Al4CuBa [Pmma]
functional: ML-DFT-r2SCAN
imaginary part of the interband dielectric function at 2 eV: 28.1

AcP2Pd5Pt4 [P4/mmm]
functional: ML-DFT-r2SCAN
imaginary part of the interband dielectric function at 2 eV: 19.5

HfCoSiPt [F-43m]
functional: ML-DFT-r2SCAN
imaginary part of the interband dielectric function at 2 eV: 15.2

Ga2Cu3Ni4Te3Rh4 [Cmmm]
functional: ML-DFT-r2SCAN
imaginary part of the interband dielectric function at 2 eV: 19.5

Hf5Nb3Ir5S [Cmmm]
functional: ML-DFT-r2SCAN
imaginary part of the interband dielectric function at 2 eV: 23.5

W3Rh2Ni9ZnAl [P63/mmc]
functional: ML-DFT-r2SCAN
imaginary part of the interband dielectric function at 2 eV: 31.2

Pd9Mg27La2Ca [C2/m]
functional: ML-DFT-r2SCAN
imaginary part of the interband dielectric function at 2 eV: 11.1

Pt9Pd3YSr3 [P63/mmc]
functional: ML-DFT-r2SCAN
imaginary part of the interband dielectric function at 2 eV: 22.4

PtMnV2N [P4/mmm]
functional: ML-DFT-r2SCAN
imaginary part of the interband dielectric function at 2 eV: 21.7

NiLaCN [P4/nmm]
functional: ML-DFT-r2SCAN
imaginary part of the interband dielectric function at 2 eV: 6.03

Pd7Al7MgCa [P-6m2]
functional: ML-DFT-r2SCAN
imaginary part of the interband dielectric function at 2 eV: 9.4

GaMgEr [P-62m]
functional: ML-DFT-r2SCAN
imaginary part of the interband dielectric function at 2 eV: 29.6

Ni2PdS4 [Imma]
functional: ML-r²SCAN+rVV10
imaginary part of the interband dielectric function at 2 eV: 18.3

La4Ru2Pb2Au [Cc]
functional: ML-DFT-r2SCAN
imaginary part of the interband dielectric function at 2 eV: 20.9

Au4Rh3Sn2CrZn5 [R3]
functional: ML-DFT-r2SCAN
imaginary part of the interband dielectric function at 2 eV: 19.7

CaRhIr [Imma]
functional: ML-DFT-r2SCAN
imaginary part of the interband dielectric function at 2 eV: 25.7

Nb4VF3 [P4/mmm]
functional: ML-DFT-r2SCAN
imaginary part of the interband dielectric function at 2 eV: 21.2

W3MnB3 [Cmcm]
functional: ML-DFT-r2SCAN
imaginary part of the interband dielectric function at 2 eV: 25.0

Nb4CS5 [C2/m]
functional: ML-DFT-r2SCAN
imaginary part of the interband dielectric function at 2 eV: 18.7

Ta3RhGa2MgGe2 [Amm2]
functional: ML-DFT-r2SCAN
imaginary part of the interband dielectric function at 2 eV: 22.0

S6Co5Sn [Immm]
functional: ML-DFT-r2SCAN
imaginary part of the interband dielectric function at 2 eV: 18.6

ZnPdCe [Pnma]
functional: ML-DFT-r2SCAN
imaginary part of the interband dielectric function at 2 eV: 16.5

Sn5Pt3Mg [C2/c]
functional: ML-DFT-r2SCAN
imaginary part of the interband dielectric function at 2 eV: 16.0

BaTi4Mn3GaB3Sb [P4/nmm]
functional: ML-DFT-r2SCAN
imaginary part of the interband dielectric function at 2 eV: 17.3

PdSc2O2 [I4/mmm]
functional: ML-DFT-r2SCAN
imaginary part of the interband dielectric function at 2 eV: 3.42

ZnPd2Sb [P4/mmm]
functional: ML-DFT-r2SCAN
imaginary part of the interband dielectric function at 2 eV: 17.3

ZnMgEr [P-62m]
functional: ML-DFT-r2SCAN
imaginary part of the interband dielectric function at 2 eV: 19.2

GaInAlSb2 [C2/m]
functional: ML-DFT-r2SCAN
imaginary part of the interband dielectric function at 2 eV: 22.4

Cr3GaFe4Ge2Ru2 [F-43m]
functional: ML-DFT-r2SCAN
imaginary part of the interband dielectric function at 2 eV: 32.6

Co4AgRu [I4/mcm]
functional: ML-DFT-r2SCAN
imaginary part of the interband dielectric function at 2 eV: 27.4

Au5Ti [Pm]
functional: ML-DFT-r2SCAN
imaginary part of the interband dielectric function at 2 eV: 21.1

GaV12Ge3 [Pmmm]
functional: ML-DFT-r2SCAN
imaginary part of the interband dielectric function at 2 eV: 31.0